RhTe2/monolayer ZrSe2 junction; ML-r²SCAN+rVV10 with HSE06 band edges (remark: this method failed a lab check); barrier height ΦBn 0.27 eV
Ta(100)/monolayer MoTe2 junction; ML-r²SCAN+rVV10 with HSE06 band edges (remark: this method failed a lab check); barrier height ΦBn 0.67 eV
monolayer phosphorene on Re(0001); ML-r²SCAN+rVV10 with HSE06 band edges (remark: this method failed a lab check); barrier height ΦBn 0.54 eV
Pd(100)/monolayer Sb2Te3 junction; ML-r²SCAN+rVV10 with HSE06 band edges (remark: this method failed a lab check); barrier height ΦBn 0.03 eV
Au(111)/monolayer MoSSe (S side down) junction; ML-r²SCAN+rVV10 with HSE06 band edges (remark: this method failed a lab check); barrier height ΦBn 0.44 eV
VTe2/monolayer WSSe (S side down) junction; ML-r²SCAN+rVV10 with HSE06 band edges (remark: this method failed a lab check); barrier height ΦBn 0.84 eV
TaN(100)/monolayer SnO junction; ML-r²SCAN+rVV10 with HSE06 band edges (remark: this method failed a lab check); barrier height ΦBn 1.52 eV
VS2/monolayer α-In2Se3 (octahedral In down) junction; ML-r²SCAN+rVV10 with HSE06 band edges (remark: this method failed a lab check); barrier height ΦBn 0.24 eV
Nb2CS2/monolayer h-BN junction; ML-r²SCAN+rVV10 with HSE06 band edges (remark: this method failed a lab check); barrier height ΦBn 3.98 eV
monolayer MoSSe (S side down) on IrTe2; ML-r²SCAN+rVV10 with HSE06 band edges (remark: this method failed a lab check); barrier height ΦBn 0.57 eV
TiS2/monolayer HfSe2 junction; ML-r²SCAN+rVV10 with HSE06 band edges (remark: this method failed a lab check); barrier height ΦBn 1.03 eV
Td-WTe2/monolayer MoS2 junction; ML-r²SCAN+rVV10 with HSE06 band edges (remark: this method failed a lab check); barrier height ΦBn 0.52 eV